ML estimates for possibly hypothetical materials (not first-principles results):

[ML-HSE06 with spin–orbit coupling] In0.4375Al0.5625As0.4375Sb0.5625/CdS0.375Se0.625 on InAs(110) (remark: this method failed a lab check): barrier height for holes going from In0.4375Al0.5625As0.4375Sb0.5625 to CdS0.375Se0.625 = 1.23 eV
[ML-HSE06 hybrid DFT] triclinic CuZn2LiTe4 (space group P1, #1): estimated Eg = 0.00 eV
[ML-r2SCAN meta-GGA] ZnSi2O5 (space group P21), (10-1) surface: surface formation energy = 0.98 J/m^2
[ML-HSE06 hybrid DFT] rhombohedral Sb2Te3 (space group R-3m, #166), Mg substituting for Sb (remark: further charges may be stable): E(-/0) - E_VBM = 0.00 eV
[ML-r2SCAN meta-GGA] tetragonal Li2ThGe2 (space group P4/nmm, #129): estimated Eg = 0.00 eV
[ML-r2SCAN+rVV10] tetragonal MoSi2(101) on a hexagonal AlN(10-10) substrate (remark: this method failed a lab check): work per unit area to separate the interface into two free surfaces = 2.16 J/m^2
[ML-HSE06 hybrid DFT] orthorhombic BaY2NiO5 (space group Immm, #71): estimated Eg = 3.62 eV
[ML-r2SCAN meta-GGA] hexagonal ZnIn2Ga2O7 (space group P63mc, #186): me* = 0.229 m0
[ML-r2SCAN meta-GGA] hexagonal La3IrGa3Rh2 (20-21) surface (space group P-62m, #189): vacuum work function = 3.14 eV
[ML-HSE06 hybrid DFT] orthorhombic TlSr2AsO6 (space group P212121, #19): estimated Eg = 2.71 eV
[ML-HSE06 hybrid DFT] monoclinic MnTa2O6 (space group P21/c, #14): high-frequency dielectric constant ε∞ = 4.68
[ML-r2SCAN+rVV10] Si0.68W0.22P0.1O2.27 glass (remark: a learned potential made the glass): formation energy E_f = -2.66 eV atom⁻¹
[ML-r2SCAN+D3] amorphous Ge21As8Se71 (remark: a learned potential made the glass): energy of formation = -0.11 eV atom⁻¹
[ML-r2SCAN+rVV10] C (space group P63/mmc), dilute F solute on C's site: E_sol relative to the pure solute element = 4.60 eV
[ML-r2SCAN with HSE06 band edges] orthorhombic Sr2ScGaS5 (space group Cmc21, #36), interstitial B atom, growth conditions giving the lowest defect formation energy (remark: further charges may be stable): energy of defect formation with the Fermi level at the gap centre = 2.06 eV
[ML-r2SCAN meta-GGA] Ca8As2S5 (space group C2/m), (001) surface: surface formation energy = 0.65 J/m^2
[ML-r2SCAN meta-GGA] trigonal ordered Rb1.5Na0.5CrO4 (space group P-3m1, #164): high-frequency dielectric constant ε∞ = 2.76
[ML-r2SCAN meta-GGA] BaZn3O6 (space group C2/m): estimated Eg = 1.35 eV
[ML-r2SCAN meta-GGA] NaLiCO3 (space group P-62m): estimated Eg = 4.97 eV
[ML-r2SCAN meta-GGA] Ta5ZnPbN5 (space group Pca21): formation energy from the elements = -0.96 eV atom⁻¹
[ML-DFT (PBEsol)] cubic LiBa2Rh (space group Fm-3m, #225): formation energy from the elements = -0.07 eV atom⁻¹
[ML-r2SCAN meta-GGA] tetragonal Sc3CoPd2 (space group P4/mbm, #127): ħω_p = 4.63 eV
[ML-r2SCAN+rVV10] W0.61Sr0.39O2.22 glass (remark: a learned potential made the glass): formation energy E_f = -2.68 eV atom⁻¹
[ML-r2SCAN+rVV10 with HSE06 band edges] C15 HfMo2(100)/rhombohedral Bi2Te3(0001) (remark: this method failed a lab check): electron injection barrier = -0.46 eV